Rough figures, taken from calculations and perturbed at random

approximate HSE06 hybrid DFT predicts that the complex formed by a F-on-O substitution and the O self-interstitial in α-Al2O3 (remark: F_O–O_i(0) has rearranged away from the named sites) has an E_b (positive if bound) for neutral pair from neutral constituents of 4.95 eV.
approximate HSE06 hybrid DFT gives Ta migration by the interstitial mechanism in SnO2 [P42/mnm] (rutile, charge +3) (remark: At the lowest form or the saddle a carrier is only weakly bound, and spreads over much of the supercell) a migration energy in the (0 0 1) plane of 2.25 eV.
approximate HSE06 hybrid DFT predicts that the complex formed by As at a substitutional site and Zn at a substitutional site in Si has an E_b (positive if bound) for (As_Si–Zn_Si)^{×} from As_Si^{•} + Zn_Si′ of 1.14 eV.
approximate HSE06 hybrid DFT gives the complex formed by an Al-on-Ge substitution and a Si-on-Ge substitution in rutile GeO2 [P42/mnm] an E_b (positive if bound) for (Al_Ge–Si_Ge)^{×} from Al_Ge^{×} + Si_Ge^{×} of -0.03 eV.